Surrogate-model predictions

compound; system; method; migration barrier [eV]
zinc-blende GaP; F_i diffusion, q = +1; ML-predicted r²SCAN; 1.52